Surrogate-model predictions for possibly hypothetical materials:

Ba3CaFe2B2As2O6 (space group C2/c) / ML-DFT (r2SCAN) / effective mass of holes: 2.10 m_e
Ag<sub>3</sub>RbS<sub>2</sub> (space group No. 12) / ML-DFT (r2SCAN) / effective mass of holes: 0.85 m_e
Mg2AuInSe4 (space group I-42m) / ML-r2SCAN+rVV10 / effective mass of holes: 1.12 m_e
NbRuAg<sub>2</sub>O<sub>6</sub> (space group No. 5) / ML-DFT (r2SCAN) / effective mass of holes: 3.16 m_e
Cs2CoBr5 (space group I4mm) / ML-r2SCAN+U+rVV10 / effective mass of holes: 2.39 m_e
CaPtH6 (space group No. 166) / ML-DFT (r2SCAN) / effective mass of holes: 0.51 m_e
CuMn<sub>3</sub>CaSbS<sub>6</sub> (space group No. 4) / ML-r2SCAN+rVV10 / effective mass of holes: 2.79 m_e
GaYbSr<sub>3</sub>O<sub>6</sub> (space group No. 167) / ML-DFT (r2SCAN) / effective mass of holes: 7.6 m_e
KAlSe<sub>2</sub>O<sub>8</sub> (space group No. 147) / ML-DFT (r2SCAN) / effective mass of holes: 3.7 m_e
Li2Cd10SiTe2Se6S5 (space group C2) / ML-DFT (r2SCAN) / effective mass of holes: 1.04 m_e
Tl<sub>2</sub>CsFr<sub>2</sub>SbBr<sub>10</sub> (space group No. 225) / ML-r2SCAN+rVV10 / effective mass of holes: 0.49 m_e
N14H8O2 (space group P21/c) / ML-r2SCAN+rVV10 / effective mass of holes: 10.7 m_e
Ni<sub>3</sub>Mn<sub>3</sub>LiNaK<sub>4</sub>O<sub>12</sub> (space group No. 2) / ML-r2SCAN+U / effective mass of holes: 9.4 m_e
Sn<sub>2</sub>LiK<sub>5</sub>F<sub>14</sub> (space group No. 44) / ML-DFT (r2SCAN) / effective mass of holes: 14.5 m_e
BePb<sub>26</sub>S<sub>27</sub> (space group No. 160) / ML-DFT (r2SCAN) / effective mass of holes: 0.35 m_e
Si2IrWSe13 (space group I-4) / ML-r2SCAN+rVV10 / effective mass of holes: 4.1 m_e
YOHBr<sub>2</sub> (space group No. 11) / ML-r2SCAN+rVV10 / effective mass of holes: 1.41 m_e
C<sub>13</sub>H<sub>13</sub>F<sub>5</sub>O (space group No. 2) / ML-r2SCAN+rVV10 / effective mass of holes: 12.0 m_e
BaTl2Se4 (space group Cccm) / ML-r2SCAN+rVV10 / effective mass of holes: 1.00 m_e
Ga<sub>3</sub>InN<sub>4</sub> (space group No. 8) / ML-DFT (r2SCAN) / effective mass of holes: 1.22 m_e
Sn<sub>2</sub>ZnMgAs<sub>4</sub> (space group No. 82) / ML-DFT (r2SCAN) / effective mass of holes: 0.43 m_e
VTeSCl<sub>2</sub> (space group No. 2) / ML-r2SCAN+rVV10 / effective mass of holes: 3.7 m_e
RhLuO<sub>3</sub> (space group No. 81) / ML-DFT (r2SCAN) / effective mass of holes: 3.5 m_e
Al<sub>32</sub>Ge<sub>15</sub>CS<sub>16</sub> (space group No. 81) / ML-DFT (r2SCAN) / effective mass of holes: 1.17 m_e